Neural-network predictions (not calculations).

With ML-HSE06, we obtain for a vanadium-on-Al substitution in Al4SnO7 (space group Pmn2_1, orthorhombic) (remark: further charges may be stable) a donor level (0/+1) above Ev of 1.65 eV. With ML-DD-RSH-CAM, we obtain for a La-on-Pd antisite defect in LaCuPdSe3 (space group P2_12_12_1, orthorhombic) (remark: further charges may be stable) a donor level (0/+1) above Ev of 1.05 eV. Calculations on N on O's site in AlPO4 (space group P3121) with ML-r²SCAN with HSE06 band edges (remark: further charges may be stable) yield a donor level (0/+1) above Ev of 1.39 eV. With ML-DD-RSH-CAM, we obtain for a Cl self-interstitial in Co2OCl2 (space group Cmc2_1, orthorhombic) (remark: further charges may be stable) a donor level (0/+1) above Ev of 1.90 eV.